Machine-learning estimates, not calculations

surrogate r2SCAN+rVV10 gives I41/amd BaCu2O2(100) on R-3m Ba3As2O8(0001) a separation work of 0.89 J/m². surrogate r2SCAN+rVV10 predicts that Zr5Te4(100)/Pt(110) has a separation work of 3.59 J/m². surrogate r2SCAN+rVV10 predicts that BaTe2(112)/TbN(100) has a separation work of 0.68 J/m². surrogate r2SCAN+rVV10 gives trigonal La2O3(0001)/LiC(011) a separation work of 0.62 J/m². surrogate r2SCAN+rVV10 predicts that NiSi(001)/cubic La(100) has a separation work of 3.17 J/m². surrogate r2SCAN+rVV10 gives Fm-3m Rh(111) on Fm-3m Co2MnGe(110) a separation work of 4.67 J/m². surrogate r2SCAN+rVV10 predicts that TiSi2(111) [Fddd]/TaTe4(100) has a separation work of 0.61 J/m². surrogate r2SCAN+rVV10 gives C2/c VS4(010) on Fm-3m LuN(100) a separation work of 0.6 J/m².